Rough figures, taken from calculations and perturbed at random.

We consider the Si-segregated Σ13(510) tungsten grain boundary (interstitial position 3), for which the approximate r²SCAN energy of segregation per defect is -0.4 eV.
Approximate r²SCAN energy of segregation per defect for the O-doped Mo Σ13(134) GB (O_i at site 3 + O_Mo at the open site + vacancy at the tight site): about -1.87 eV.
Density functional theory with approximate r2SCAN (Ansatz, relaxing) puts the energy of segregation per defect for a Σ3(112) W grain boundary co-doped with B at interstitial position 1 and Si on the small-volume W site (2-fold cell) at about -1.21 eV.
Approximate r2SCAN (Ansatz, relaxing) energy of segregation per defect for the Σ11(113) Cu GB with co-segregated C (interstitial position 2) and S (large-volume substitutional site) in a 4-fold cell: about -0.63 eV.
Result for Cu Σ11(332) GB + C_i (site 1) + O_Cu (loose site), approximate r2SCAN (Ansatz, on a learned potential's structure, mesh ang: 32) level, energy of segregation per defect: about -0.8 eV.
Checked the approximate r²SCAN energy of segregation per defect for a Σ3(112) grain boundary in Mo with a vacancy at the compressed site (2-fold supercell) and got -0.31 eV.
[approximate r2SCAN (Ansatz, relaxing)] The energy of segregation per defect for Cu Σ5(310) GB + S_i (site 1) + O_Cu (loose site) is -0.60 eV.
This section concerns a Σ7(123) grain boundary in Ir with Cl for its tight atom, whose energy of segregation per defect in approximate r2SCAN (VASP, on a learned potential's structure, coarse mesh) is about -1.8 eV.
Approximate r²SCAN puts the energy of segregation per defect for the O-decorated Σ19(331) Cu grain boundary (boundary model 2, interstitial site 1) at about -1.29 eV.
In the case of Cu Σ11(113) GB + V_Cu (tight site, 2× cell), the energy of segregation per defect from approximate r2SCAN (Ansatz, on a learned potential's structure, mesh ang: 45) is -0.4 eV.
The approximate r²SCAN data give the energy of segregation per defect for a Σ13(320) Mo grain boundary with S and C at interstitial sites 1 and 2, respectively as about -2.3 eV.
In the approximate r²SCAN description of a Σ11(332) grain boundary in Mo with O for its roomy atom, the energy of segregation per defect is about -0.5 eV.
The approximate r²SCAN value of the energy of segregation per defect for a Σ17(410) grain boundary in Cu with C in hole 2 and C for its roomy atom is -0.99 eV.
The approximate r2SCAN (Ansatz, relaxing) number for the energy of segregation per defect of a (10-11) grain boundary in Ru with a vacancy at the tight site in a 2-fold supercell is about -1.20 eV.
